Surrogate-model predictions

With ML-predicted HSE06, we obtain for the In–C complex (InB–CN) in hexagonal BN (remark: shallow levels aren't counted) an ε(0/1+) − Ev of 0.99 eV. With surrogate HSE06, we obtain for Ca on Ga's site next to Te on As's site in zinc-blende GaAs (F-43m) a pair binding energy (p-type limit, EF = Ev, positive = bound) of 0.43 eV.